All values below are estimates from a machine-learned model of what the named method would give, not calculations or measurements. Some random noise has been added.

The ML-predicted r²SCAN number for the segregation energy (final minus initial energy as the dopant leaves the semiconductor interior for the best interface site) of one nitrogen atom in place of a host Ge atom at the buried interface of amorphous TiZrO₄-covered Ge(001) (remark: an idealized interface; a learned potential made the glass) is -0.8 eV.
Going by ML-predicted HSE06, the binding energy E_b for neutral defects (positive = bound) for the Ca–Mg complex (Ca_Si–Mg_Si) in zinc-blende SiGe (#216, an ordered alloy) should be 0.88 eV.
Evaluating the bulk-to-interface segregation energy for the amorphous Lu₂O₃/Ge(001) heterointerface hosting one scandium atom in an interstitial position (remark: an idealized interface; a learned potential made the glass) with ML-predicted r²SCAN gives -4.3 eV.
The ML-predicted r²SCAN+rVV10 result for the work of separation after relaxation of an overlayer of Al₃Sc(111) on rock salt-type HfC(001) with boron impurities at 9.3e14 cm⁻² at the buried interface (remark: this method has passed no lab check, and failed one on pairs that react) is 3.28 J/m².
Evaluating the pairing energy (energy cost of separating the pair) for neutral pair from neutral constituents for the C_i–Hf_i center in 2H-moly disulfide (P63/mmc) with ML-predicted HSE06 gives 0.3 eV.
Applied to In on Ge's site next to interstitial Ru in diamond-cubic Ge (Fd-3m), ML-predicted HSE06 gives the binding energy E$_b$ for neutral pair from neutral constituents (isolated defects minus complex) as 1.1 eV.
Turning to ScSi on SiGe(110) with one hafnium atom in an interstitial position at the interface (remark: an idealized interface), the ML-predicted r²SCAN energy of segregation (dopant at the optimal interface site minus dopant in the semiconductor) amounts to about -2.53 eV.
As for Pt(111) on β-YF3-type YF₃(010) with oxygen at 11.7 atoms per nm² between them (remark: not checked against measurements), the work of separation after relaxation with ML-predicted r²SCAN comes out at 0.1 J/m².
System: nitrogen at a site normally held by Si at the interface that Si(001) forms with amorphous La₀.₈Si₀.₂O₁.₆ (remark: an idealized interface; a learned potential made the glass); functional: ML-predicted r²SCAN; minimum segregation energy (interface minus semiconductor interior, at the most favourable site): about -1.3 eV.
The ML-predicted r²SCAN prediction for the relaxed work of adhesion of the Ir(001)/ruthenium diboride-type RuB₂(110) interface with 1.3e15 atoms/cm² of chlorine (remark: not checked against measurements) is about 1.22 J/m².
The entry for B-terminated aluminium diboride-type ScB₂(11-21) covered first with 1.4e15 atoms/cm² of chromium and then with Sn(100) (remark: not checked against measurements) records the ML-predicted r²SCAN work of separation (relaxed separated slabs minus the joined interface, per unit area, with the impurity on its preferred side) as 3.1 J/m².
The ML-predicted HSE06 data give the complex binding energy (isolated defects minus complex) for neutral pair from neutral constituents for a Ba–In defect pair (Ba_{Si}–In_{Si}) in zinc blende Si0.5Ge0.5 (F-43m, an ordered alloy) as about 0.0 eV.
With ML-predicted r²SCAN, the segregation energy per dopant atom for the amorphous ScTaO₄/Si(001) heterointerface hosting germanium on the Si sublattice (remark: an idealized interface; a learned potential made the glass) is about 0.13 eV.
